Machine-learning estimates, not calculations

4H-SiC, Al_Si-F_C pair by surrogate HSE06 (remark: shallow levels aren't counted) => energy of the +2/0 transition above the valence band top 1.56 eV
C (space group Fd-3m), Ga on the C site paired with a C atom at an interstitial site by ML-HSE06 => binding energy (positive if they attract) (between neutral defects) 3.04 eV
zinc-blende AlAs, Br_As-Te_As pair by surrogate HSE06 => Fermi-level-dependent binding energy at the valence band's top -0.62 eV
wurtzite AlN (space group P63mc), B in place of one Al atom paired with Ta at an Al site by ML-estimated HSE06 => binding energy with the Fermi level at the valence band's top -0.26 eV